Estimates, from a fitted model

For each compound: ML-estimated band gap [eV]; ML-estimated formation enthalpy [eV/atom]
SmLuO3 | 5.45 -3.9
NaGdSnS3.3Se0.7 | 2.32 -1.4
ordered Sr0.5Ca0.5H2 [Cmcm] | 3.82 -0.62
Sn3NaRb3Te8 | 1.10 -0.65
YKO2 | 6.05 -3.1
Mg0.9Ba0.1O | 6.45 -3.1
Li2ZnGe3Se8 | 2.33 -0.65
Zn1.007Sb0.049Se0.189S0.756 | 2.85 -1.0